| Crystal | Functional | Density (d) [g/cm3] |
|---|---|---|
| amorphous La63Si37 oxynitride with 10% N | an ML model of a learned potential | 5.2 |
| amorphous Sb9S91 (at.%) | an ML model of a learned potential | 2.4 |
| amorphous (SiO2)0.83(La2O3)0.111(Al2O3)0.058 | an ML model of a learned potential | 3.1 |
| amorphous (SiO2)0.953(La2O3)0.047 | an ML model of a learned potential | 2.5 |
| amorphous Si67Sc33 oxynitride with 40% N | an ML model of a learned potential | 3.0 |
| amorphous As26Sb18Se32Te24 | an ML model of a learned potential | 5.1 |
| amorphous Si82Ti13Sr5 oxynitride with 31% N | an ML model of a learned potential | 2.8 |
| amorphous (SiO2)0.901(Ta2O5)0.099 | an ML model of a learned potential | 3.1 |
| amorphous Ge27Sb23Te50 | an ML model of a learned potential | 5.8 |
| amorphous Si58Sc36Mg6 oxynitride with 38% N | an ML model of a learned potential | 3.1 |
| amorphous Al0.62Sr0.27Mg0.11O1.177N0.089 | an ML model of a learned potential | 3.4 |
| amorphous Co64Si36 oxynitride with 28% N | an ML model of a learned potential | 3.6 |
| amorphous Si69Y16Ti10Sc5 oxynitride with 5% N | an ML model of a learned potential | 2.9 |
| amorphous Ge31Sb14S55 (at.%) | an ML model of a learned potential | 3.6 |
| amorphous Si0.46Al0.4Ti0.14O1.617N0.122 | an ML model of a learned potential | 2.6 |
| amorphous La37Si36Ti14Sr13 oxide | an ML model of a learned potential | 4.5 |
| amorphous (Ga2O3)0.65(La2O3)0.35 | an ML model of a learned potential | 5.0 |
| amorphous (SiO2)0.684(Y2O3)0.191(La2O3)0.125 | an ML model of a learned potential | 4.0 |
| amorphous Si12Sb31Te57 (at.%) | an ML model of a learned potential | 5.4 |
| amorphous Ga9Ge19As12Se41S19 (at.%) | an ML model of a learned potential | 4.0 |
| amorphous Ge12Si12As21Te55 (at.%) | an ML model of a learned potential | 4.9 |
| amorphous As32Al15Se36Te17 | an ML model of a learned potential | 4.5 |
| amorphous (SiO2)0.542(Y2O3)0.205(TiO2)0.253 | an ML model of a learned potential | 3.7 |
| amorphous Ge5Si17S78 (at.%) | an ML model of a learned potential | 1.8 |
| amorphous Si8Sb10Te82 | an ML model of a learned potential | 5.6 |
| amorphous (La2O3)0.32(Al2O3)0.242(TiO2)0.438 | an ML model of a learned potential | 4.9 |
| amorphous Ga8As7Sb21Te64 (at.%) | an ML model of a learned potential | 5.8 |
| amorphous Ge6As22Te14Se58 (at.%) | an ML model of a learned potential | 4.4 |
| amorphous Ge13Se76Te11 | an ML model of a learned potential | 4.3 |
| amorphous (Ga2O3)0.639(MgO)0.361 | an ML model of a learned potential | 4.0 |
| amorphous (MgO)0.67(SiO2)0.212(Al2O3)0.078(Y2O3)0.039 | an ML model of a learned potential | 3.1 |
| amorphous S75Mg19Ta6 oxynitride with 12% N | an ML model of a learned potential | 3.2 |